# Output of a DFT surrogate

Fm-3m Co2FeAl(111) on P63/mmc Sm(0001); ML-r²SCAN+rVV10 (remark: this method failed a lab check); work of separation: 3.7 J m-2
Cu(111) on LiGaO2(010) (β-NaFeO2 structure); ML-r²SCAN+rVV10 with HSE06 band edges; φBn: 1.8 eV
monoclinic C₄H₁₂Cl₂PdS₂ (P2₁/c), (001)-oriented surface, from the bulk band edges; ML-r²SCAN+rVV10; E_vac − E_VBM: 5.6 eV
Nb₃Pt (110) contact on Ge (100); ML-r²SCAN+rVV10 with HSE06 band edges (remark: this method failed a lab check); φBn: 0.6 eV
MgPbO3 (Pnma); ML-r²SCAN (remark: without LO-TO splitting); maximum zone-center phonon frequency (no LO-TO splitting): 605 1/cm
trigonal VSi₂B₂O₈ (P3̄); ML-r²SCAN+U and HSE06; electronic dielectric constant: 2.8
Zr₂Si on an InAlAs₂ (001) substrate; ML-r²SCAN; interfacial energy σ: 0.2 J m-2
KBr (110)–Ga (010) interface; ML-r²SCAN+rVV10 with HSE06 band edges; φBn: 2.4 eV